Estimates for ideal, clean interfaces

Compound, Theory, W_sep [J/m²]
tetragonal FePd(101) on top of cubic LaPd₃(110), ML-r2SCAN+rVV10, 2.97
rhombohedral AlF₃(0001) on top of hexagonal Sc₂O₂S(0001), ML-r2SCAN+rVV10, 0.83